Machine-learning estimates, not calculations

hexagonal SrAg5(0001)/rhombohedral GeSb2Te4(0001)
functional: estimated r2SCAN+rVV10
remark: this method failed a lab check: work of separation
work of separation (WoS): 1 J m-2

cubic SrTiO3(110)/tetragonal AlInP2(112) [zincblende (110)]
functional: estimated r2SCAN+rVV10
work of separation (WoS): 1.5 J m-2

Pb(001) on V2C(110) (ζ-Fe2N structure)
functional: estimated r2SCAN+rVV10
remark: this method has passed no lab check, and failed one on pairs that react
interfacial cleavage energy: 2.1 J m-2

Pm-3m CuAu3(110) on P63/mmc Dy(0001)
functional: estimated r2SCAN+rVV10
work of separation (WoS): 3.6 J m-2

cubic TiC(100)/fluorite-type PtIn2(110)
functional: estimated r2SCAN+rVV10
work of separation (WoS): 1.7 J m-2

Sc(0001) bonded to FeSi-type CoSi(110)
functional: estimated r2SCAN+rVV10
remark: this method has passed no lab check, and failed one on pairs that react
interfacial cleavage energy: 3.6 J m-2

orthorhombic TiSi(110)/monoclinic Cu6Sn5(100)
functional: estimated r2SCAN+rVV10
work of separation (WoS): 2.4 J m-2

Cmce Ga(100) on I4/mmm Bi2O2Te(101)
functional: estimated r2SCAN+rVV10
remark: this method failed a lab check: work of separation
work of separation (WoS): 0.7 J m-2

hexagonal C(0001)/tetragonal RbAgO(110)
functional: estimated r2SCAN+rVV10
remark: this method failed a lab check: work of separation
work of separation (WoS): 0.3 J m-2

trigonal Ag2F(10-10)/cubic CoCr2O4(100)
functional: estimated r2SCAN+rVV10
remark: this method failed a lab check: work of separation
work of separation (WoS): 1.9 J m-2

cubic ScAl3(111)/face-centered cubic Pt(100)
functional: estimated r2SCAN+rVV10
work of separation (WoS): 5.2 J m-2

Pnma Sb2Se3(100) on F-43m ScAuSn(110)
functional: estimated r2SCAN+rVV10
work of separation (WoS): 1.1 J m-2

Sr(111) bonded to MgB-terminated aluminium diboride-type MgB2(10−14)
functional: estimated r2SCAN+rVV10
remark: this method has passed no lab check, and failed one on pairs that react
interfacial cleavage energy: 1.7 J m-2

Pm-3m KTaO3(110) on P-31m CdAs2O6(10-11)
functional: estimated r2SCAN+rVV10
work of separation (WoS): 0.8 J m-2

cubic YNiBi(100)/half-Heusler DyNiSb(100)
functional: estimated r2SCAN+rVV10
work of separation (WoS): 2.6 J m-2

Cmce Ga(001) on P63mc CdSe(0001)B
functional: estimated r2SCAN+rVV10
remark: this method failed a lab check: work of separation
work of separation (WoS): 0.9 J m-2

tetragonal BaS3(100)/tetragonal SnO2(110)
functional: estimated r2SCAN+rVV10
work of separation (WoS): 1.4 J m-2

cubic Ir(111)/CsCl-type HoRh(111)
functional: estimated r2SCAN+rVV10
work of separation (WoS): 4.2 J m-2

cubic LaSb(100)/orthorhombic BaPd(010)
functional: estimated r2SCAN+rVV10
work of separation (WoS): 0.9 J m-2

inverse perovskite Ti3InN(110)/cubic pyrochlore Ca2Ta2O7(110)
functional: estimated r2SCAN+rVV10
remark: this method failed a lab check: work of separation
work of separation (WoS): 1.6 J m-2

face-centered cubic Pd(111)/tetragonal TeO2(101)
functional: estimated r2SCAN+rVV10
remark: this method failed a lab check: work of separation
work of separation (WoS): 1.2 J m-2

Cmc21 BaMgF4(010) on Pm-3m RbAu(100)
functional: estimated r2SCAN+rVV10
work of separation (WoS): 0.4 J m-2

cubic Laves phase LuIr2(111)/trigonal SnSe2(0001)
functional: estimated r2SCAN+rVV10
remark: this method failed a lab check: work of separation
work of separation (WoS): 3 J m-2

Cmcm ScSi(010) on Amm2 BaTiO3(010)
functional: estimated r2SCAN+rVV10
remark: this method failed a lab check: work of separation
work of separation (WoS): 1.5 J m-2